amorphous Y54Si29Co11Hf6 oxide
functional: ML-r²SCAN+rVV10
remark: a learned potential made the glass
formation energy: -3.45 eV/atom

amorphous 57.1ZrO2–24.2Nb2O5–18.6HfO2 (mol%)
functional: ML-r²SCAN+rVV10
remark: a learned potential made the glass
formation energy: -3.33 eV/atom

a-Si0.68B0.32O1.361N0.319
functional: ML-r²SCAN+rVV10
remark: a learned potential made the glass
formation energy: -2.42 eV/atom

a-H41C23Si20O16 (mass density 2.284 g cm⁻³)
functional: ML-r²SCAN+rVV10
remark: a learned potential made the glass
formation energy: -0.66 eV/atom

Fe43Bi57 metallic glass
functional: ML-DFT-r2SCAN
remark: a learned potential made the glass
formation energy: 0.25 eV/atom

amorphous As37Se14Te34S15
functional: ML-r²SCAN+rVV10
remark: a learned potential made the glass
formation energy: 0.04 eV/atom

amorphous 88.3SiO2–6.7Al2O3–5Na2O (mol%)
functional: ML-r²SCAN+rVV10
remark: a learned potential made the glass
formation energy: -2.97 eV/atom

amorphous 29In2O3–55.1SnO2–15.9Ga2O3 (mol%)
functional: ML-r²SCAN+rVV10
remark: a learned potential made the glass
formation energy: -1.82 eV/atom

amorphous 54.4HfO2–26.6Al2O3–19ZrO2 (mol%)
functional: ML-r²SCAN+rVV10
remark: a learned potential made the glass
formation energy: -3.53 eV/atom

amorphous 81HfO2–12.5Al2O3–6.5Lu2O3 (mol%)
functional: ML-r²SCAN+rVV10
remark: a learned potential made the glass
formation energy: -3.65 eV/atom

amorphous Co71Fe12B17
functional: ML-DFT-r2SCAN
remark: a learned potential made the glass
formation energy: 0.04 eV/atom

amorphous Pd39Ga37Sn24 oxide
functional: ML-r²SCAN+rVV10
remark: a learned potential made the glass
formation energy: -1.62 eV/atom